Estimates, from a fitted model

Columns: ML-estimated band gap energy [electron-volts]; ML-estimated Debye temperature Θ_D [K]; ML-estimated melting point [kelvins]; ML-estimated heat of formation [eV/atom]
Na0.4Rb0.1GeMg1.75Te4 | 1.15 170 952 -0.67
Ca0.16Mg0.84Se | 3.95 340 1674 -1.63
GaH4O8TaTi | 3.82 450 1076 -2.14
Cl3Ga2Gd9O15 | 5.19 350 2227 -3.42
Cs0.4Na1.6In2GeSe6 | 2.41 160 923 -0.81
Ba2Nb6W2O21 (C2/m) | 2.53 420 1743 -2.84
CaCu2Bi2O6 | 1.57 290 1368 -1.49
La2FeO4 | 2.19 380 1990 -3.10